Compound & Space group & Method & Average electron effective mass [m_0] \\
\hline
InGa$_{3}$Ag$_{4}$Se$_{8}$ (indium gallium silver selenide) & P1, #1 & ML-r2SCAN+rVV10 & 0.113 \\
C$_{8}$H$_{18}$ClNO$_{2}$SeCd & P-1, #2 & ML-r2SCAN+rVV10 & 2.35 \\